Li3TiNb2Cu6S12 (C2/c)
functional: ML-DFT-HSE06
predicted bandgap energy: 0.00 eV

Ca2BiVO6 (Cmc21), Ga_Bi
functional: ML-DD-RSH-CAM
remark: further charges may be stable
(1+/0) thermodynamic transition level above the valence band edge: 1.41 eV

tungsten disilicide (110)/1L-BiOBr junction
functional: ML-r2SCAN+rVV10
unrelaxed interfacial cleavage energy: 0.51 J/m2

Na2WSe4O12 (C2/c), neutral V_Se, Se-rich limit
functional: ML-r2SCAN+rVV10
ΔEf: 4.34 eV

H7C4N8 (P21/c), C vacancy
functional: ML-DFT-HSE06
remark: further charges may be stable
(0/1-) thermodynamic transition level above the valence band edge: 3.17 eV

Y2Zn3Ga5 (Ibam)
functional: ML-DFT-r2SCAN
ρ(300 K): 22.0 μΩ·cm

amorphous As55La45 oxide
functional: an ML model of a learned potential
density: 4.96 g/cm^3

Si0.63Ti0.21La0.16O1.92 glass
functional: ML-r2SCAN+rVV10
remark: a learned potential made the glass
Young's modulus of elasticity: 70 GPa

CaAu3Ga (Pa-3)
functional: ML-DFT-r2SCAN
predicted bandgap energy: 0.00 eV

Mo (Im-3m), dilute La dopant
functional: ML-DFT-r2SCAN
heat of solution with respect to the pure elemental solute: 3.39 eV

zinc(0001) deposited on yttrium orthovanadate (100)
functional: ML-r2SCAN+rVV10 with HSE06 band edges
electron injection barrier: 0.29 eV

a-Sc0.5Ti0.5O1.27N0.32 on top of InGaSb2
functional: ML-r2SCAN with hybrid band edges
remark: a learned potential made the glass; this method failed a lab check
conduction band offset (insulator relative to the semiconductor): 1.65 eV

BaMg5Al2 (Immm), (001) surface
functional: ML-DFT-r2SCAN
surface energy: 0.75 J/m2

Ni(111) on Y2SiO5(001) (X2 oxyorthosilicate structure)
functional: ML-r2SCAN+rVV10 with HSE06 band edges
electron injection barrier: 3.39 eV

platinum silicide (101) on top of aluminum antimonide (110)
functional: ML-r2SCAN+rVV10
remark: this method failed a lab check
interfacial work of separation: 1.58 J/m2

(01-12) ThCuPSe surface (P3m1), from the bulk band edges
functional: ML-DFT-r2SCAN
ionization potential (IP): 4.59 eV

monolayer MoS2 on Ta(100)
functional: ML-r2SCAN+rVV10
unrelaxed interfacial cleavage energy: 3.34 J/m2

amorphous Ti31Sc28La27Zr14 oxide
functional: ML-r2SCAN with HSE06's shift
remark: a learned potential made the glass; this method failed a lab check
predicted Tauc bandgap Eg: 4.54 eV

indium nitride (11-20) on top of zinc indium selenide (100)
functional: ML-r2SCAN+rVV10
remark: this method failed a lab check
interfacial work of separation: 0.70 J/m2

platinum(111)/1L-PdSe2 junction
functional: ML-r2SCAN+rVV10 with HSE06 band edges
remark: this method failed a lab check
electron injection barrier: 1.05 eV

(0 1 -6) Mn13Ni2 surface (P-1)
functional: ML-DFT-r2SCAN
work function φ: 4.31 eV

β-Ga1.75In0.25O3/β-In0.5Al1.5O3 heterojunction, (−201) orientation, at the in-plane lattice constant of β-In0.25Ga1.75O3
functional: an ML model of a dielectric-dependent hybrid with spin–orbit coupling
remark: this method failed a lab check
valence band offset (first layer relative to the second layer): 0.22 eV

Ba3CoTa2O9 (P-3m1), Co and Ta on each other's sites, charge: 0
functional: ML-r2SCAN+U
ΔE for site exchange of a nearby atom pair: 1.58 eV

La4InSn3 (Pmm2)
functional: ML-DFT-r2SCAN
shear modulus G: 31.0 GPa

Al0.5In0.5Sb/aluminum antimonide heterojunction, (001) orientation, at the in-plane lattice constant of In0.5Al0.5As0.25Sb0.75
functional: ML-HSE06 with spin–orbit coupling
remark: this method failed a lab check
valence band offset (first layer relative to the second layer): 0.27 eV

(0 1 0) C6H8KN5O2 surface (C2/c)
functional: ML-DFT-r2SCAN
surface energy: 0.14 J/m2

(10-10) LuCuGe surface (P-6m2)
functional: ML-DFT-r2SCAN
surface energy: 1.85 J/m2

crystalline Tc3Ta gate on a-Al2O3
functional: ML-DFT-r2SCAN
remark: a learned potential made the glass; this method failed a lab check
Φm,eff: 4.37 eV

Cs2Cu3O4 (Cm)
functional: ML-r2SCAN+U
remark: without LO-TO splitting
highest-frequency Γ mode without LO–TO splitting: 606 cm⁻¹

YbAgO2 (R-3m), (01-18) surface, from the bulk band edges
functional: ML-DFT-HSE06
ionization potential (IP): 5.81 eV

(2 2 1) Mn2InTiTe5 surface (P4/mmm)
functional: ML-RPBE
RPBE-calculated hydrogen adsorption energy ΔE_H*: 0.25 eV

Sc2AlN3 (Cmc21)
functional: ML-HSEsol
optical permittivity ε_opt: 5.55